Approximate values from a learned model for possibly hypothetical materials.

ML-r2SCAN+rVV10 run on ordered Mg0.75Hg0.25Te (R3m) finished: effective hole mass = 0.76 m_e
ML-HSE06 run on CsAgHfTe3 (P21/m), interstitial H atom (remark: further charges may be stable) finished: E(0/−) - E_VBM = 0.52 eV
an ML model of a dielectric-dependent hybrid + spin-orbit coupling run on SrZrxHf1−xO3 (x = 0.75)/BaxSr1−xTiO3 (x = 0.5), (001) orientation, at the in-plane lattice constant of CaTiO3 (remark: this method failed a lab check) finished: conduction-band offset (Ba0.5Sr0.5TiO3 minus SrZr0.75Hf0.25O3) = -1.85 eV
ML-r2SCAN run on YTh2B6C3(10-11) (P6/mmm) finished: WF = 3.17 eV